Values estimated by a neural network for materials that may not exist.

Calculations on oxygen vacancy (V_{O}) diffusion in orthorhombic scandium aluminate (ScAlO₃) (No. 33) (ion charge: -2, path: the easiest) with ML-r2SCAN on a learned potential's paths yield a migration barrier of 0.71 eV.
Calculations on aluminum diffusing interstitially in cubic Al₈As₇P (No. 216) (ion charge: 3, path: the easiest) with ML-r2SCAN+rVV10 on a learned potential's paths yield a migration barrier of 1.27 eV.
Calculations on oxygen vacancy (V_{O}) diffusion in hexagonal ScLa₆AcO₁₇ (No. 187) (ion charge: -2, path: the easiest) with ML-r2SCAN on a learned potential's paths yield a migration barrier of 0.87 eV.
With ML-r2SCAN on a learned potential's paths, we obtain for copper diffusing interstitially in tetragonal Cu₃SbS₄ (No. 121) (path: the easiest) a migration barrier of 0.17 eV.
Calculations on mercury diffusing interstitially in monoclinic HgSbIr₂O₈ (No. 12) (ion charge: 2, path: the easiest) with ML-r2SCAN on a learned potential's paths yield a migration barrier of 0.58 eV.
Calculations on germanium vacancy (V_{Ge}) diffusion in orthorhombic AlGe₄ (No. 63) (path: the easiest) with ML-r2SCAN on a learned potential's paths yield a migration barrier of 0.24 eV.
With ML-r2SCAN on a learned potential's paths, we obtain for antimony vacancy (V_{Sb}) diffusion in monoclinic Ni₅Sb₈ (No. 12) (ion charge: -2, path: the easiest) a migration barrier of 1.11 eV.
With ML-r2SCAN on a learned potential's paths, we obtain for gallium vacancy (V_{Ga}) diffusion in triclinic GaNi₈P₂ (No. 2) (path: the easiest) a migration barrier of 1.24 eV.
Calculations on platinum diffusing interstitially in tetragonal GaPt₄Si (No. 123) (path: the easiest) with ML-r2SCAN on a learned potential's paths yield a migration barrier of 0.83 eV.
Calculations on nickel vacancy (V_{Ni}) diffusion in orthorhombic nickel titanate (NiTiO₃) (No. 62) (ion charge: 2, path: the easiest) with ML-r2SCAN on a learned potential's paths yield a migration barrier of 1.85 eV.
With ML-r2SCAN on a learned potential's paths, we obtain for magnesium vacancy (V_{Mg}) diffusion in orthorhombic magnesium orthostannate (Mg₂SnO₄) (No. 74) (ion charge: 2, path: the easiest) a migration barrier of 0.71 eV.
With ML-HSE06 on a learned potential's paths, we obtain for zinc vacancy (V_{Zn}) diffusion in cubic Zn₄Po₃S (No. 215) (ion charge: 2, path: the easiest) a migration barrier of 0.86 eV.
With ML-HSE06 on a learned potential's paths, we obtain for iron diffusing interstitially in cubic Fe₃Se (No. 221) (ion charge: 1, path: the easiest) a migration barrier of 0.57 eV.
With ML-HSE06 on a learned potential's paths, we obtain for germanium vacancy (V_{Ge}) diffusion in triclinic GaAlMg₄Ge₄P₁₀ (No. 1) (ion charge: 2, path: the easiest) a migration barrier of 1.33 eV.
With ML-HSE06 on a learned potential's paths, we obtain for In migration by the vacancy mechanism in BInSb2 (P-4m2) (charge: 3, path: the easiest) a migration barrier of 1.53 eV.
Calculations on selenium diffusing interstitially in tetragonal ZnHgSe₂ (No. 115) (path: the easiest) with ML-HSE06 on a learned potential's paths yield a migration barrier of 0.26 eV.
With ML-r2SCAN on a learned potential's paths, we obtain for gallium vacancy (V_{Ga}) diffusion in hexagonal GaTa₄N₃ (No. 194) (path: the easiest) a migration barrier of 0.79 eV.
Calculations on potassium diffusing interstitially in tetragonal K₃BP₂ (No. 127) (ion charge: 3, path: the easiest) with ML-r2SCAN on a learned potential's paths yield a migration barrier of 0.15 eV.
With ML-r2SCAN on a learned potential's paths, we obtain for oxygen vacancy (V_{O}) diffusion in monoclinic AuGe₂BO₆ (No. 5) (ion charge: -2, path: the easiest) a migration barrier of 0.96 eV.
Calculations on yttrium vacancy (V_{Y}) diffusion in monoclinic yttrium disilicate (Y₂Si₂O₇) (No. 14) (ion charge: 3, path: the easiest) with ML-r2SCAN on a learned potential's paths yield a migration barrier of 1.67 eV.
Calculations on barium vacancy (V_{Ba}) diffusion in tetragonal barium molybdate (BaMoO₄) (No. 88) (ion charge: 2, path: the easiest) with ML-r2SCAN on a learned potential's paths yield a migration barrier of 1.62 eV.
Calculations on copper diffusing interstitially in rock-salt cupric oxide (ion charge: 2, path: the easiest) with ML-r2SCAN on a learned potential's paths yield a migration barrier of 0.32 eV.
With ML-HSE06 on a learned potential's paths, we obtain for antimony diffusing interstitially in orthorhombic MgBa₂Sb₂ (No. 72) (path: the easiest) a migration barrier of 0.56 eV.
Calculations on potassium vacancy (V_{K}) diffusion in hexagonal ErKS₂ (No. 194) (ion charge: 1, path: the easiest) with ML-HSE06 on a learned potential's paths yield a migration barrier of 0.66 eV.
With ML-r2SCAN on a learned potential's paths, we obtain for arsenic vacancy (V_{As}) diffusion in monoclinic Al₂Ba₃As₄ (No. 15) (path: the easiest) a migration barrier of 0.98 eV.
Calculations on Mg migration by the vacancy mechanism in MgS (F-43m) (charge: 2, path: the easiest) with ML-r2SCAN on a learned potential's paths yield a migration barrier of 0.84 eV.
With ML-r2SCAN on a learned potential's paths, we obtain for germanium vacancy (V_{Ge}) diffusion in tetragonal RhPrGe₃ (No. 107) (path: the easiest) a migration barrier of 0.70 eV.
With ML-HSE06 on a learned potential's paths, we obtain for oxygen vacancy (V_{O}) diffusion in orthorhombic calcium selenate (CaSeO₄) (No. 62) (ion charge: -2, path: the easiest) a migration barrier of 0.57 eV.
Calculations on cadmium vacancy (V_{Cd}) diffusion in cubic cadmium selenide (CdSe) (No. 216) (ion charge: 2, path: the easiest) with ML-r2SCAN+rVV10 on a learned potential's paths yield a migration barrier of 0.85 eV.
Calculations on manganese diffusing interstitially in triclinic Mn₈GeSi₇ (No. 2) (path: the easiest) with ML-r2SCAN on a learned potential's paths yield a migration barrier of 1.00 eV.
With ML-r2SCAN on a learned potential's paths, we obtain for hafnium diffusing interstitially in hexagonal Fe₄NbHf (No. 186) (path: the easiest) a migration barrier of 0.90 eV.
Calculations on Y migration by the vacancy mechanism in Y3NbO7 (C2221) (charge: 3, path: the easiest) with ML-HSE06 on a learned potential's paths yield a migration barrier of 2.22 eV.